Approximate values: calculated results with some random noise added.

The value we adopt for the approximate HSE06+SOC conduction band offset of Al0.25Ga0.75N with respect to GaN of the gallium nitride–AlxGa1−xN (x = 0.25) heterointerface on a (10−10) GaN substrate is about 0.3 eV.
For CaZr0.25Sn0.75O3/KTaO3 on KTaO3(001) (remark: this method failed a lab check: barrier for electrons), the conduction band offset of KTaO3 with respect to CaZr0.25Sn0.75O3 expected from approximate dielectric-dependent hybrid+SOC is about -1.06 eV.
The short answer is that the approximate HSE06+SOC conduction band offset of Si0.75Ge0.25 with respect to Si0.5Ge0.5 for Si0.5Ge0.5/Si0.75Ge0.25 on Si0.5Ge0.5(001) is -0.2 eV.
The predicted conduction band offset of In0.375Ga0.625P with respect to Ge for the germanium–InxGa1−xP (x = 0.375) heterointerface on a (110) Ge substrate (remark: this method failed a lab check: barrier for electrons), using approximate HSE06+SOC, is about 0.33 eV.
The conduction band offset of AlAs0.1875P0.8125 with respect to In0.625Al0.1875Ga0.1875P for the In0.625Al0.1875Ga0.1875P–AlAs1−xPx (x = 0.8125) heterointerface on a (001) GaAs0.8125P0.1875 substrate, according to approximate HSE06+SOC, is about -0.5 eV.
Using approximate HSE06+SOC, we find that the conduction band offset of Al0.125Ga0.875As with respect to In0.0625Ga0.9375As0.8125P0.1875 for In0.0625Ga0.9375As0.8125P0.1875/Al0.125Ga0.875As on GaAs(001) is 0.33 eV.
As for the gallium arsenide–In0.375Ga0.625As0.25P0.75 heterointerface on a (001) GaAs substrate, the conduction band offset of In0.375Ga0.625As0.25P0.75 with respect to GaAs with approximate HSE06+SOC comes out at -0.14 eV.
What does approximate HSE06+SOC give for the conduction band offset of CdS0.5625Se0.4375 with respect to Hg0.6875Mg0.3125S of the HgxMg1−xS (x = 0.6875)–CdS1−xSex (x = 0.4375) heterointerface on a (110) InP substrate? about 0.5 eV.
The entry for Sr0.5Pb0.5TiO3/BiAl0.25Sc0.75O3 on BiAl0.25Sc0.75O3(001) (remark: this method failed a lab check: barrier for electrons) records the approximate dielectric-dependent hybrid+SOC conduction band offset of BiAl0.25Sc0.75O3 with respect to Sr0.5Pb0.5TiO3 as 0.4 eV.
If you need the conduction band offset of CaTiO3 with respect to KNbO3 for the potassium niobate–calcium titanate heterointerface on a (001) SrTiO3 substrate (remark: this method failed a lab check: barrier for electrons), approximate dielectric-dependent hybrid+SOC gives 0.8 eV.
Within approximate HSE06+SOC, the conduction band offset of In0.8125Ga0.1875As0.8125Sb0.1875 with respect to GaSb for the gallium antimonide–In0.8125Ga0.1875As0.8125Sb0.1875 heterointerface on a (001) GaSb substrate comes to -1.0 eV.
If you need the conduction band offset of PbSn0.5Ti0.5O3 with respect to SrHfO3 for SrHfO3/PbSn0.5Ti0.5O3 on Sr0.5Pb0.5Zr0.75Hf0.25O3(001) (remark: this method failed a lab check: barrier for electrons), approximate dielectric-dependent hybrid+SOC gives about -2.25 eV.
System: the strontium zirconate–barium titanate heterointerface on a (001) BaTiO3 substrate (remark: this method failed a lab check: barrier for electrons); functional: approximate dielectric-dependent hybrid+SOC; conduction band offset of BaTiO3 with respect to SrZrO3: about -1.70 eV.
